This document contains no calculations or measurements, only machine-learned estimates of what each named method would give. Some random noise has been added.

At the ML-estimated r2SCAN+rVV10 level, the relaxed separation energy per unit area for an interface holding O impurities at 1.1e15 cm⁻² between Cu (111) and Ga2O3 (010) (β-gallia type) (remark: this method failed a lab check: a work of adhesion's change between two substrates) is 1.36 J/m².
The ML-estimated r2SCAN number for the work of separation (relaxed separated slabs minus the joined interface, per unit area, with the impurity on its preferred side) of a layer of CuAu (101) on a substrate of ZrO2 (001) (tetragonal zirconia type) with 8.5e14 H atoms per square centimetre sandwiched between them (remark: not checked against measurements) is 0.2 J/m².
Density functional theory with ML-estimated r2SCAN puts the relaxed separation work (lower of the values for leaving the impurity on the film or on the substrate) for the TiN (001)/Al-ended 211 MAX-type Ti2AlC (0001) interface after the addition of Cl at a dose of 4.1e14 cm^-2 (remark: not checked against measurements) at 0.3 J/m².
What does ML-estimated r2SCAN+rVV10 give for the impurity-modified work of separation of VSi-ended A15-type V3Si (001) coated with Cu (001), with B at an areal density of 4.6 nm^-2 at the boundary (remark: this method has passed no lab check, and failed one on pairs that react)? about 4.1 J/m².
Property: work of separation (relaxed, with the impurity staying on whichever surface gives the lower energy); system: the Al (111)/rutile-type SnO2 (110) stack with F at 11.6 atoms per nm² between the layers (remark: this method failed a lab check: a work of adhesion's change between two substrates); ML-estimated r2SCAN+rVV10 value: 2.00 J/m².
Checked the ML-estimated r2SCAN film-substrate work of separation (including relaxation, with the impurity remaining on the surface where it is more stable) for an interface holding 2.3 atoms of N per square nanometre between Rh (001) and monazite-type LaPO4 (010) (remark: not checked against measurements) and got 0.5 J/m².
